Machine-learning estimates, not calculations

Within estimated r²SCAN+rVV10, P4/mbm Mo3B2(110) on Pnma CsPbBr3(010) (remark: this method failed a lab check: work of separation) is found to have an interfacial work of separation of 1.5 J/m2.
Within estimated r²SCAN+rVV10, a CoSi(110)/SrCl2(110) stack (remark: this method failed a lab check: work of separation) is found to have an interfacial work of separation of 0.4 J/m2.
a WC(10-11)/SnO2(100) stack was studied in estimated r²SCAN+rVV10 (remark: this method failed a lab check: work of separation), where its interfacial work of separation equals 3.4 J/m2.
Within estimated r²SCAN+rVV10, a ScPt3(110)/Zr(0001) stack is found to have an interfacial work of separation of 5.6 J/m2.
Pm-3m ThRh3(110) on P-62m TaN(10-10) was studied in estimated r²SCAN+rVV10, where its interfacial work of separation equals 4.4 J/m2.
Within estimated r²SCAN+rVV10, a Li2S(111)/La2O2S(0001) stack is found to have an interfacial work of separation of 1.3 J/m2.
a Sr4P2O(001)/Ba2ZrO4(001) stack was studied in estimated r²SCAN+rVV10, where its interfacial work of separation equals 0.7 J/m2.
a Co2MnSi(110)/LaRu2(110) stack was studied in estimated r²SCAN+rVV10, where its interfacial work of separation equals 3.8 J/m2.
Pnma Ru2Si(001) on I-42d CuBSe2(101) was studied in estimated r²SCAN+rVV10 (remark: this method failed a lab check: work of separation), where its interfacial work of separation equals 2.4 J/m2.
Within estimated r²SCAN+rVV10, a ThN(100)/SrGd2O4(001) stack (remark: this method failed a lab check: work of separation) is found to have an interfacial work of separation of 1.5 J/m2.
a CuAu3(110)/cubic CdS(100) stack was studied in estimated r²SCAN+rVV10 (remark: this method failed a lab check: work of separation), where its interfacial work of separation equals 1.4 J/m2.
a CoSi2(110)/TaIr3(100) stack was studied in estimated r²SCAN+rVV10, where its interfacial work of separation equals 5 J/m2.
Within estimated r²SCAN+rVV10, Pm-3m RuAl(110) on R-3c Ga2O3(0001) (remark: this method failed a lab check: work of separation) is found to have an interfacial work of separation of 1.7 J/m2.
Sc(0001) on a TiSi(210) substrate was studied in estimated r²SCAN+rVV10 (remark: this method has passed no lab check, and failed one on pairs that react), where its interfacial work of separation equals 3 J/m2.
Within estimated r²SCAN+rVV10, a ScRh3(110)/Ti2GaN(0001) stack is found to have an interfacial work of separation of 5.3 J/m2.
a HoTl(111)/SrMg(111) stack was studied in estimated r²SCAN+rVV10, where its interfacial work of separation equals 1.7 J/m2.
a VB2(10-12)/Cs(110) stack was studied in estimated r²SCAN+rVV10, where its interfacial work of separation equals 1.1 J/m2.
a Nd(0001)/β-W(111) stack was studied in estimated r²SCAN+rVV10, where its interfacial work of separation equals 3.7 J/m2.
a SrRuO3(010)/Pd7Se2(001) stack was studied in estimated r²SCAN+rVV10, where its interfacial work of separation equals 2 J/m2.
Fm-3m Co2MnSi(111) on Pnma NiSi(001) was studied in estimated r²SCAN+rVV10, where its interfacial work of separation equals 4.3 J/m2.
Within estimated r²SCAN+rVV10, CuPd(110) on a BaO-terminated BaZrO3(001) substrate (remark: this method failed a lab check: a work of adhesion's change between two substrates) is found to have an interfacial work of separation of 1 J/m2.
Within estimated r²SCAN+rVV10, a LiZnP(110)/ThO2(110) stack is found to have an interfacial work of separation of 1.5 J/m2.
Within estimated r²SCAN+rVV10, a Pd(100)/NbP(101) stack is found to have an interfacial work of separation of 4.1 J/m2.
Within estimated r²SCAN+rVV10, a ScPtSb(110)/ThNiSn(110) stack is found to have an interfacial work of separation of 3.1 J/m2.
Within estimated r²SCAN+rVV10, an YN(100)/CdSnAs2(100) stack is found to have an interfacial work of separation of 0.4 J/m2.
Within estimated r²SCAN+rVV10, a V(110)/SrHCl(001) stack (remark: this method failed a lab check: work of separation) is found to have an interfacial work of separation of 0.7 J/m2.
Fm-3m Al(100) on I4/mmm SrGa4(103) was studied in estimated r²SCAN+rVV10, where its interfacial work of separation equals 1.5 J/m2.
Pm-3m ScAl3(110) on I-42d CuGaSe2(110) was studied in estimated r²SCAN+rVV10 (remark: this method failed a lab check: work of separation), where its interfacial work of separation equals 1.7 J/m2.
Within estimated r²SCAN+rVV10, F-43m YPtSb(110) on P-43m Cu3TaS4(110) is found to have an interfacial work of separation of 1.2 J/m2.
Ca(111) on a B-terminated ReB2(0001) substrate was studied in estimated r²SCAN+rVV10 (remark: this method has passed no lab check, and failed one on pairs that react), where its interfacial work of separation equals 2.7 J/m2.
Within estimated r²SCAN+rVV10, a Ni3P(100)/TiO(20-1) stack is found to have an interfacial work of separation of 2.9 J/m2.
a SnO2(101)/In6WO12(0001) stack was studied in estimated r²SCAN+rVV10, where its interfacial work of separation equals 1.4 J/m2.